# Surrogate-model predictions for real and hypothetical materials (not calculations)

ML-DFT (r2SCAN) run on BeTa4SiN6 (space group Pmm2) finished: resistivity ρ at 300 K = 35.0 uOhm cm
ML-DFT (r2SCAN) run on CaBe(CO3)2 (space group P-421m), (001) surface finished: γ_surf = 0.63 J m⁻²
ML-r²SCAN with HSE06's shift run on amorphous HfZrAlON (27.3 at.% Hf, 6.9 at.% Zr, 2.2 at.% Al, 47.7 at.% O and 15.9 at.% N) (remark: a learned potential made the glass; this method failed a lab check) finished: estimated Eg (Tauc) = 3.71 eV
ML-r²SCAN with HSE06 band edges run on Bi2Ba2O5 (space group P2_1/m), Sc_Bi, Δμ at the growth limit of lowest defect ΔHf (remark: further charges may be stable) finished: ΔHf (EF = E_VBM + Eg/2) = 1.29 eV
ML-r²SCAN+U run on WCoBa2O6 (space group P2_1/m) (remark: without LO-TO splitting) finished: highest optical phonon frequency at Γ = 826 cm-1
ML-DFT (r2SCAN) run on Sc8C3N4 (space group C2/m) finished: estimated band gap = 0.00 eV
ML-r²SCAN+rVV10 with HSE06 band edges run on BaB2Se4 (space group Cccm), Si_B, Δμ at the growth limit of lowest defect ΔHf (remark: further charges may be stable) finished: ΔHf (EF = E_VBM + Eg/2) = 1.19 eV
ML-HSE06+SOC run on Al0.8125Ga0.1875As/Hg0.6875Zn0.3125S0.75Se0.25 heterojunction, coherently strained to (110)-oriented ZnTe (remark: this method failed a lab check) finished: valence band offset (Al0.8125Ga0.1875As relative to Hg0.6875Zn0.3125S0.75Se0.25) = 0.40 eV